| compound | space group | case | method | remark | result |
|---|---|---|---|---|---|
| monolayer PtSe2 on In(101) | - | - | ML-r2SCAN+rVV10 | - | unrelaxed work of separation W_sep 0.56 J m-2 |
| amorphous germanium-tellurium-sulfur (24 at.% Ge, 50 at.% Te and 26 at.% S) | - | - | ML-r2SCAN+rVV10 | a learned potential made the glass | modulus of elasticity in tension 18.9 GPa |
| boron arsenide (110) [F4̄3m] on Ca₄P₂O(001) [I4/mmm] | - | - | ML-r2SCAN+rVV10 | this method failed a lab check | interface separation energy 0.57 J m-2 |
| In(101) on LiCl(110) (rock salt structure) | - | - | ML-r2SCAN+rVV10 with HSE06 band edges | - | n-type Schottky barrier height 3.70 eV |
| hexagonal Ru₇B₃ | P6₃mc | - | ML-r2SCAN, quasi-harmonic to first order | - | average linear CTE at 300 K (r2SCAN) 6.6 ppm/°C |
| rhombohedral AlBiO₃ | R3̄c | (101̄1) facet, from the bulk band edges | ML-HSE06 hybrid DFT | - | E_vac − E_VBM 6.36 eV |
| monoclinic Fe₅O₁₂ | C2/m | - | ML-r2SCAN+U | - | E_f -0.97 eV/atom |
| orthorhombic Sr₈SnGeC₂N₁₀ | F222 | (133) facet, from the bulk band edges | ML-HSE06 hybrid DFT | - | E_vac − E_VBM 3.00 eV |